Learned estimates of DFT results for real and hypothetical materials (not simulated directly)

Formula  Theory  Remark  Formation energy per atom [eV atom⁻¹]
Mo$_{64}$B$_{36}$ glass  ML-DFT (r2SCAN)  a learned potential made the glass  -0.1
W$_{54}$Mo$_{38}$Ta$_8$ glass  ML-DFT (r2SCAN)  a learned potential made the glass  0.4
amorphous Fe52Cr40B8  ML-DFT (r2SCAN)  a learned potential made the glass  0.3
amorphous W46Si23Zr31  ML-DFT (r2SCAN)  a learned potential made the glass  -0.1